Neural-network predictions for possibly hypothetical materials.

ML-r2SCAN+rVV10 with HSE06 band edges gives Os(0001) on SrO(001) (rock salt structure) a barrier height ΦBn of 2.77 eV.

ML-r2SCAN+rVV10 predicts that the (101) facet of Cs2As2S in Fmm2, #42 has a surface energy γ of 0.22 J m-2.

ML-r2SCAN on a learned potential's paths gives selenium vacancy migration in Pt16Se7 in I-43m, #217 (path: the easiest) a migration barrier of 1.71 eV.

ML-r2SCAN+rVV10 gives BaMgSb in I4/mmm, #139 a formation energy from the elements of -0.91 eV atom⁻¹.

ML-r2SCAN with HSE06 band edges predicts that Br_F in SrNiF6 in R-3m, #166 (remark: further charges may be stable) has a (+1/0) thermodynamic transition level above the valence band edge of 1.61 eV.

ML-r²SCAN predicts that MgRu(BO3)2 in Cc, #9 (at T = 300 K) has an isotopically pure lattice thermal conductivity of 12.9 W/mK.

ML-PBEsol+U predicts that Ni3GeO8 in R-3m, #166 has a static dielectric constant of 12.8.

ML-r2SCAN+rVV10 gives BL Y2PdTe6 (remark: this method failed a lab check) a work of adhesion of 0.397 J m-2.

ML-r²SCAN gives Cr2CoNi3 in P2/c, #13 a formation energy from the elements of 0.07 eV atom⁻¹.

ML-r²SCAN gives BaPd2SnCu in I4/mmm, #139 an estimated band-gap energy of 0.00 eV.

ML-r2SCAN+rVV10 with HSE06 band edges predicts that 1L-GaTe in contact with HfSiS (remark: this method failed a lab check) has a barrier height ΦBn of 1.14 eV.

ML-r²SCAN predicts that amorphous SiO2/HfO2 with an oxide layer of 75% Sn and 25% Dy (remark: a learned potential made the glass; this method failed a lab check; the HfO2 is largely crystalline) has a threshold voltage shift of -0.101 V.

ML-r²SCAN predicts that amorphous Al35.6B4.4O60 (remark: a learned potential made the glass) has a low-frequency dielectric constant of 8.0.

ML-r2SCAN and r2SCAN+rVV10 gives CsBiSe2 in R-3m, #166 a static dielectric constant of 39.3.

ML-r²SCAN gives amorphous Si24.6Mg17.8O38.6N19 (remark: a learned potential made the glass) a formation energy per atom (ΔEf) of -2.27 eV atom⁻¹.

ML-GGA-PBEsol gives the (011) facet of Pt3RhSn in Cmcm, #63 a work function φ of 5.03 eV.